Values estimated by a neural network for possibly hypothetical materials.

| formula | space group | system | theory | remark | result |
|---|---|---|---|---|---|
| lanthanum dititanate (La2Ti2O7) | C2/m, monoclinic | oxygen self-interstitial, in the growth that favours it most | ML-r2SCAN with HSE06 band edges | further charges may be stable | E_form (EF at midgap) 1.09 eV |
| Ba7Mg2V8O17 | R-3m, rhombohedral | - | ML-r2SCAN, quasi-harmonic to first order | - | mean linear thermal expansion coefficient at room temperature from r2SCAN 10.4 ppm/°C |